Surrogate-model predictions

Q: What does ML-estimated HSE06 give for substitutional Mn on the Hf sublattice next to substitutional S on the O sublattice in monoclinic HfO2?
A: The fixed-charge binding energy (q = +2) is 2.04 eV.

Task: estimate the ML-predicted HSE06 result for Sb substituting for Hf with a single Y atom replacing Hf as its nearest neighbour in Hf0.5Zr0.5O2 in hafnia's polar orthorhombic form, with Hf and Zr in alternate (001) planes (remark: shallow levels aren't counted).
Answer: 0/-2 level, VBM-referenced 4.08 eV

Task: estimate the ML-estimated HSE06 result for interstitial F in the first coordination shell of substitutional Sc on the B site in bulk hexagonal BN (remark: shallow levels aren't counted).
Answer: 0/-1 ionization level above the VBM 1.53 eV

Task: estimate the ML-HSE06 result for the nearest-neighbour configuration of an interstitial Na atom and the Al_Si substitutional defect in diamond cubic Si in Fd-3m.
Answer: stabilization energy of the pair in Al_Si(-1) + Na_i(+1) → Al_Si–Na_i(0) 0.57 eV

Task: estimate the estimated HSE06 result for a complex of substitutional In on the Al sublattice and Li substituting for Al in 2H-AlN.
Answer: E_B (neutral) 0.08 eV

Task: estimate the ML-predicted HSE06 result for the first-neighbour pair formed by the Zn vacancy and the Na interstitial in InGaZnO4 in P2/m (an ordered alloy) (remark: shallow levels aren't counted).
Answer: E_C − ε(+1/-1) 2.29 eV

Q: What does ML-HSE06 give for substitutional Sn on the W sublattice paired with a Zn atom occupying a W site in 2H-WS2 (remark: shallow levels aren't counted)?
A: The -2/-3 level relative to the VBM is 1.19 eV.

Q: What does surrogate HSE06 give for the Si-on-O substitution with Se occupying one O site as its nearest neighbour in α-quartz SiO2?
A: The binding energy when E_F lies at mid-gap is 1.24 eV.

Task: estimate the estimated HSE06 result for a single La atom replacing Si paired with a single Cr interstitial at nearest-neighbour distance in orthorhombic Si2N2O (remark: shallow levels aren't counted).
Answer: energy of the +1/0 transition above the valence band top 2.25 eV

Q: What does surrogate HSE06 give for Fe on Mo's site next to Mn on Mo's site in 2H-MoS2 in P63/mmc (remark: shallow levels aren't counted)?
A: The ε(+1/0) − E_V is 0.34 eV.

Task: estimate the ML-predicted HSE06 result for a chromium interstitial beside aluminum in place of one gallium atom in β-Ga2O3.
Answer: binding energy (positive if they attract) (Al_Ga(0) + Cr_i(+3) → Al_Ga–Cr_i(+3)) 0 eV

Task: estimate the ML-r2SCAN result for P hopping via vacancies in BeO in P63mc (wurtzite, on O's site, paired with a vacancy of O, charge -1).
Answer: migration energy 5.03 eV

Q: What does surrogate HSE06 give for Pd migration by the interstitial mechanism in TiO2 in I41/amd (anatase, charge 0)?
A: The long-range migration barrier is 0.76 eV.

Task: estimate the estimated HSE06 result for a complex of Cd substituting for Ga and a K_i interstitial in zinc-blende GaP.
Answer: charge-conserving binding energy for Cd_Ga(-1) + K_i(+1) → Cd_Ga–K_i(0) 0.52 eV

Task: estimate the surrogate HSE06 result for the Cl_O-Sc_Al complex in α-Al2O3 (remark: shallow levels aren't counted).
Answer: ε(+1/0) referenced to the valence band edge 7.24 eV

Q: What does ML-predicted HSE06 give for the Mg_Si-S_Si complex in 4H-SiC in P63mc?
A: The Fermi-level-dependent binding energy at the conduction band's bottom is 0.61 eV.